crystal & symmetry & theory & magnetisation μ$_{0M}$ [T] \\
\hline
CrCuGe$_{4}$S$_{4}$Te$_{4}$ & Cm & ML-DFT-r2SCAN & 0.03 \\